Rough figures, taken from calculations and perturbed at random

approximate HSE06 gives Si on Hf's site next to interstitial N in monoclinic HfO2 (space group P21/c) a transition level ε(+2/+1) measured from the VBM of 2.48 eV.